Estimates, from a fitted model

ML-estimated highest Γ-point phonon frequency [cm⁻¹]
PrTa7S19 = 461
Rb2SrO2 = 298
KIr7Ge8 (P6_3mc) = 304
Co2ScFeO6 = 692
Bi0.98TeSb0.02I = 151
Dy3MgC = 364
CaIn6 (R-3m) = 162
Mg2RbIO6 = 762
BiTiO3 = 710
BaIr2Si9 = 482
La3Zn2Co3P4O21 = 1118
NaLa(TeO4)2 = 788
NiIrS4 = 439
RbAgN2 (P4/mmm) = 1558
BaHfV2O8 (C2/m) = 976
Gd2IrC2 = 770